Estimates for ideal, clean interfaces

{"formula": "SmRh(111) covered by Mo(111)", "xc": "surrogate r2SCAN+rVV10", "ideal work of separation [J/m²]": 4.07}